Estimated by a model fitted to DFT

Crystal & Theory & Remark & Result \\
\hline
Pnma Ir2Si(100) on Fm-3m Rh(110) & ML-r2SCAN+rVV10 & - & work of separation (WoS) 5.1 J/m2 \\
Pm (0001) (P6$_{3}$/mmc)/Nb$_{6}$C$_{5}$ (11$\bar{1}$) (C2/m) stack & ML-r2SCAN+rVV10 & - & work of separation (WoS) 3.2 J/m2 \\
YPd$_{3}$ (100) (Pm$\bar{3}$m)/cobalt (100) (Fm$\bar{3}$m) stack & ML-r2SCAN+rVV10 & - & work of separation (WoS) 3.4 J/m2 \\
Pm-3m TiRe(100) on Pm-3m VRh3(100) & ML-r2SCAN+rVV10 & - & work of separation (WoS) 5.7 J/m2 \\
P4/nmm CaHI(001) on P-4m2 Si3Ge(210) [diamond structure (310)] & ML-r2SCAN+rVV10 & - & work of separation (WoS) 0.2 J/m2 \\
gold (100) (Fm$\bar{3}$m)/nickel (111) (Fm$\bar{3}$m) stack & ML-r2SCAN+rVV10 & - & work of separation (WoS) 3.3 J/m2 \\
Fm-3m CoSi2(110) on Fd-3m LaRh2(110) & ML-r2SCAN+rVV10 & - & work of separation (WoS) 3.8 J/m2 \\
P63/mmc Ti2GaC(0001) on F-43m InSb(111)A & ML-r2SCAN+rVV10 & this method failed a lab check: work of separation & work of separation (WoS) 3.1 J/m2 \\
dinickel silicide (001) (Pnma)/TbHg (100) (Pm$\bar{3}$m) stack & ML-r2SCAN+rVV10 & - & work of separation (WoS) 3.7 J/m2 \\
P63/mmc Pt2Si3(10-10) on I41/a BaWO4(001) & ML-r2SCAN+rVV10 & this method failed a lab check: work of separation & work of separation (WoS) 0.7 J/m2 \\
Fm-3m ScB12(110) on Cmcm HfSi2(010) & ML-r2SCAN+rVV10 & - & work of separation (WoS) 4 J/m2 \\
MgPd (111) (Pm$\bar{3}$m)/platinum digermanide (010) (Pnnm) stack & ML-r2SCAN+rVV10 & - & work of separation (WoS) 2.5 J/m2 \\
Pm-3m YB6(110) on P3121 BaZnO2(10-12) & ML-r2SCAN+rVV10 & this method failed a lab check: work of separation & work of separation (WoS) 2.1 J/m2 \\
film of aluminum (111) on Zr-terminated strontium zirconate (010) (orthorhombic perovskite structure) & ML-r2SCAN+rVV10 & this method failed a lab check: a work of adhesion's change between two substrates & interfacial cleavage energy 1.2 J/m2 \\
Pd$_{3}$S (001) (Cmcm)/V$_{6}$Si$_{5}$ (011) (Ibam) stack & ML-r2SCAN+rVV10 & - & work of separation (WoS) 3.4 J/m2 \\
sodium azide (01$\bar{1}$2) (R$\bar{3}$m)/tin monosulfide (100) (Pnma) stack & ML-r2SCAN+rVV10 & - & work of separation (WoS) 0.3 J/m2 \\
Im-3m Nb(100) on P-43m Cu3VS4(100) & ML-r2SCAN+rVV10 & this method failed a lab check: work of separation & work of separation (WoS) 2.7 J/m2 \\
zirconium disilicide (010) (Cmcm)/YZn (100) (Pm$\bar{3}$m) stack & ML-r2SCAN+rVV10 & - & work of separation (WoS) 3.9 J/m2 \\
R-3m PtCoO2(0001) on Pm-3m CoAl(110) & ML-r2SCAN+rVV10 & - & work of separation (WoS) 5.8 J/m2 \\
hafnium trisulfide (001) (P2$_{1}$/m)/scandium(III) sulfide (001) (Fddd) stack & ML-r2SCAN+rVV10 & - & work of separation (WoS) 0.4 J/m2 \\
aluminum fluoride (0001) (R$\bar{3}$c)/germanium (100) (Fd$\bar{3}$m) stack & ML-r2SCAN+rVV10 & - & work of separation (WoS) 0.6 J/m2 \\
zirconium ditelluride (0001) (P$\bar{3}$m1)/HoRh (111) (Pm$\bar{3}$m) stack & ML-r2SCAN+rVV10 & - & work of separation (WoS) 1.6 J/m2 \\
YbIn (110) (Pm$\bar{3}$m)/holmium (0001) (P6$_{3}$/mmc) stack & ML-r2SCAN+rVV10 & - & work of separation (WoS) 2.1 J/m2 \\
neodymium (0001) (P6$_{3}$/mmc)/lithium peroxide (10$\bar{1}$2) (P6$_{3}$/mmc) stack & ML-r2SCAN+rVV10 & this method failed a lab check: work of separation & work of separation (WoS) 6 J/m2 \\
film of aluminum (111) on barium tungstate (101) (scheelite structure) & ML-r2SCAN+rVV10 & this method failed a lab check: a work of adhesion's change between two substrates & interfacial cleavage energy 0.6 J/m2 \\
P21/m MoTe2(001) on Pm-3m NbO(110) & ML-r2SCAN+rVV10 & - & work of separation (WoS) 0.8 J/m2 \\
Pt$_{2}$Ge (11$\bar{2}$1) (P$\bar{6}$2m)/YPd$_{3}$ (111) (Pm$\bar{3}$m) stack & ML-r2SCAN+rVV10 & - & work of separation (WoS) 3.1 J/m2 \\
C2/m As2Te3(001) on P63/mmc Sc2O2S(0001) & ML-r2SCAN+rVV10 & - & work of separation (WoS) 0.3 J/m2 \\
bismuth (0001) (R$\bar{3}$m)/niobium nitride (100) (Fm$\bar{3}$m) stack & ML-r2SCAN+rVV10 & - & work of separation (WoS) 0.8 J/m2 \\
film of copper (001) on tantalum hemicarbide (01$\bar{1}$2) (anti-CdI2 structure) & ML-r2SCAN+rVV10 & this method has passed no lab check, and failed one on pairs that react & interfacial cleavage energy 3.5 J/m2 \\
terbium arsenide (100) (Fm$\bar{3}$m)/CaCd$_{2}$P$_{2}$ (10$\bar{1}$1) (P$\bar{3}$m1) stack & ML-r2SCAN+rVV10 & this method failed a lab check: work of separation & work of separation (WoS) 0.9 J/m2 \\
Cu$_{3}$Au (111) (Pm$\bar{3}$m)/TaIr$_{3}$ (111) (Pm$\bar{3}$m) stack & ML-r2SCAN+rVV10 & - & work of separation (WoS) 4.3 J/m2 \\